A: YAl$_{2}$B$_{2}$C has an ML-estimated C11 of 323 GPa.